ML-r2SCAN+rVV10 gives Ir4S21Se3W8 (R-3m) a single-crystal elastic constant C11 of 192 GPa.